ML-DFT (r2SCAN) gives NbHfOx glass (Nb:Hf = 68:32) (remark: a learned potential made the glass) an εs of 20.6. ML-DFT (r2SCAN) predicts that ZrPbSiOx glass (Zr:Pb:Si = 88:8:4) (remark: a learned potential made the glass) has an εs of 23.2. ML-DFT (r2SCAN) predicts that LaSiZrOx glass (La:Si:Zr = 76:14:10) (remark: a learned potential made the glass) has an εs of 23.2. ML-DFT (r2SCAN) predicts that SiScLiOx glass (Si:Sc:Li = 82:10:8) (remark: a learned potential made the glass) has an εs of 4.89. ML-DFT (r2SCAN) gives Al–B–C–H glass (38 at.% Al, 14 at.% B, 37 at.% C and 11 at.% H, 2.698 g/cc) (remark: a learned potential made the glass) an εs of 12.8. ML-DFT (r2SCAN) gives In–Te–Se glass (49 at.% In, 28 at.% Te and 23 at.% Se) (remark: a learned potential made the glass) an εs of 22.2. ML-DFT (r2SCAN) gives TaTeOx glass (Ta:Te = 67:33) (remark: a learned potential made the glass) an εs of 20.3. ML-DFT (r2SCAN) gives amorphous Se74Zn26 oxide (remark: a learned potential made the glass) an εs of 9.4. ML-DFT (r2SCAN) predicts that BiTaTiOx glass (Bi:Ta:Ti = 59:30:11) (remark: a learned potential made the glass) has an εs of 27.3. ML-DFT (r2SCAN) gives SiTiAlOx glass (Si:Ti:Al = 50:34:16) (remark: a learned potential made the glass) an εs of 7.7. ML-DFT (r2SCAN) predicts that Sb–S glass (72 at.% Sb and 28 at.% S) (remark: a learned potential made the glass) has an εs of 37.8. ML-DFT (r2SCAN) predicts that amorphous Ge67As14Se14S5 (remark: a learned potential made the glass) has an εs of 22.3. ML-DFT (r2SCAN) predicts that AlSiTiOx glass (Al:Si:Ti = 79:14:7) (remark: a learned potential made the glass) has an εs of 8.6. ML-DFT (r2SCAN) predicts that ZnTiGeOx glass (Zn:Ti:Ge = 72:15:13) (remark: a learned potential made the glass) has an εs of 14.1. ML-DFT (r2SCAN) predicts that LaTiAlZrOx glass (La:Ti:Al:Zr = 55:33:7:5) (remark: a learned potential made the glass) has an εs of 23.3. ML-DFT (r2SCAN) gives amorphous As46Ta35Se19 (remark: a learned potential made the glass) an εs of 18.1. ML-DFT (r2SCAN) predicts that Ge–As–Sb–Te glass (43 at.% Ge, 16 at.% As, 8 at.% Sb and 33 at.% Te) (remark: a learned potential made the glass) has an εs of 28.9. ML-DFT (r2SCAN) predicts that SiKBPOx glass (Si:K:B:P = 48:38:7:7) (remark: a learned potential made the glass) has an εs of 5.71. ML-DFT (r2SCAN) predicts that AlSiZrOx glass (Al:Si:Zr = 43:36:21) (remark: a learned potential made the glass) has an εs of 8.5. ML-DFT (r2SCAN) gives B0.933N0.067:H glass (25 at.% H, 2.156 g/cc) (remark: a learned potential made the glass) an εs of 11.5. ML-DFT (r2SCAN) predicts that B0.569N0.431:H glass (49 at.% H, 2.139 g/cc) (remark: a learned potential made the glass) has an εs of 6.18. ML-DFT (r2SCAN) predicts that Zr-Mg-Ca-O-N glass (cation ratio Zr:Mg:Ca = 64:24:12, N/(N+O) = 0.5) (remark: a learned potential made the glass) has an εs of 23.3. ML-DFT (r2SCAN) gives amorphous Al52Hf42Si6 oxide (remark: a learned potential made the glass) an εs of 12.6. ML-DFT (r2SCAN) gives lanthanum yttrium oxide glass (Y/(La+Y) = 0.4) (remark: a learned potential made the glass) an εs of 23.0. ML-DFT (r2SCAN) predicts that HfMgOx glass (Hf:Mg = 92:8) (remark: a learned potential made the glass) has an εs of 18.9. ML-DFT (r2SCAN) gives TaTiHfOx glass (Ta:Ti:Hf = 45:28:27) (remark: a learned potential made the glass) an εs of 20.6. ML-DFT (r2SCAN) predicts that amorphous Si41Zn36S17In6 oxide (remark: a learned potential made the glass) has an εs of 6.80. ML-DFT (r2SCAN) predicts that amorphous Hf31La28Al21Ta20 oxide (remark: a learned potential made the glass) has an εs of 18.8. ML-DFT (r2SCAN) predicts that amorphous Al50Zn38P12 oxide (remark: a learned potential made the glass) has an εs of 8.9. ML-DFT (r2SCAN) predicts that Zr-O-N glass (N/(N+O) = 0.44) (remark: a learned potential made the glass) has an εs of 29.3. ML-DFT (r2SCAN) predicts that SiLaZrOx glass (Si:La:Zr = 66:27:7) (remark: a learned potential made the glass) has an εs of 9.7. ML-DFT (r2SCAN) gives amorphous W77B23 oxynitride with 5% N (remark: a learned potential made the glass) an εs of 10.3.